monoclinic BaPd5Bi2 (C2/m, monoclinic) by ML-r2SCAN meta-GGA -> states at Fermi level 0.490 per eV per atom
Ta44VB90 (C2/m) by ML-r2SCAN meta-GGA -> states at Fermi level 0.264 per eV per atom
triclinic Mg2Zr7Cu2Si (P-1, triclinic) by ML-r2SCAN meta-GGA -> states at Fermi level 0.83 per eV per atom
cubic Y12Co6Ga (Im-3, cubic) by ML-r2SCAN meta-GGA -> states at Fermi level 0.66 per eV per atom